Approximate values from a learned model (not first-principles results)

La2Y2S3 (C2/m, no. 12)
functional: ML-r2SCAN+rVV10
plasma frequency: 2.60 eV

HfPa2Se6 (P-3m1, no. 164)
functional: ML-r2SCAN+rVV10
remark: without LO-TO splitting
top optical phonon: 210 cm⁻¹

BaZrGe2O7 (C2, no. 5)
functional: ML-r²SCAN
shear modulus: 52 GPa

Be2SiO4(110) (I-42d, no. 122)
functional: ML-RPBE
adsorption energy of CH3 by RPBE: 1.47 eV

6H-SiC(000-1) covered by PdGa5
functional: ML-r²SCAN
interface energy: 1.36 J/m²

Ru3Te8(10-11) (R-3, no. 148)
functional: ML-RPBE
adsorption energy of OH by RPBE: 0.60 eV

Ga2Cu3Ag3Sb4Se12 (C2, no. 5), neutral vacancy on the Sb sublattice (V_Sb), Sb-rich limit
functional: ML-r²SCAN
defect formation energy: 1.34 eV

amorphous SiO2/HfO2 stack with an oxide layer whose cations are 75% scandium and 25% titanium
functional: ML-r²SCAN
remark: a learned potential made the glass; this method failed a lab check; the HfO2 is largely crystalline
threshold shift: -0.080 V

V(110)/Li2O(111) (antifluorite type)
functional: ML-r2SCAN+rVV10 with HSE06 band edges
electron barrier: 3.84 eV

amorphous La59Ni41 oxide
functional: ML-r2SCAN+rVV10
remark: a learned potential made the glass
density: 6.19 g/cm³

P42/mnm SnO2(100) on I-42m Cu2HgSiTe4(110)
functional: ML-r2SCAN+rVV10 with HSE06 band edges
valence offset (film less substrate): -3.03 eV

KTa(PO4)2 (C2/m, no. 12)
functional: ML-r²SCAN
mean electron mass: 1.59 electron masses